Predictions of a model fitted to DFT for possibly hypothetical materials

formula, theory, unrelaxed work of adhesion [J/m^2]
monolayer InSe on Ta2Se, ML-r²SCAN+rVV10, 0.30
1L-PtS₂ supported on Ti₂CCl₂, ML-r²SCAN+rVV10, 0.24
1L-WSSe (Se side down) supported on iridium ditelluride, ML-r²SCAN+rVV10, 0.31
monolayer PtS2 on Cu(100), ML-r²SCAN+rVV10, 1.40
monolayer BiOBr on Ta(110), ML-r²SCAN+rVV10, 0.65
1L-PtTe₂ supported on vanadium disulfide, ML-r²SCAN+rVV10, 0.34
1L-WSSe (S side down) supported on copper(110), ML-r²SCAN+rVV10, 1.00
1L-BiOI supported on 1T-TaSe₂, ML-r²SCAN+rVV10, 0.24
monolayer WSSe (S side down) on HfSiS, ML-r²SCAN+rVV10, 0.29
1L-HfSe₂ supported on niobium diselenide, ML-r²SCAN+rVV10, 0.26
1L-BiOBr supported on zirconium ditelluride, ML-r²SCAN+rVV10, 0.21
1L-SnO supported on aluminum(110), ML-r²SCAN+rVV10, 0.63
1L-SnO supported on ruthenium aluminide (110), ML-r²SCAN+rVV10, 2.01
1L-SnSe supported on rhodium ditelluride, ML-r²SCAN+rVV10, 0.43
1L-PtTe₂ supported on PdBi₂, ML-r²SCAN+rVV10, 0.46
1L-HfSe₂ supported on platinum(111), ML-r²SCAN+rVV10, 1.07